Machine-learning estimates, not calculations

Formula  System  Theory  Binding energy (positive if they attract) (between neutral defects) [eV]
zincite (ZnO)  Mo-Cl pair (Mo_Zn–Cl_O)  surrogate hybrid DFT (HSE06)  -0.37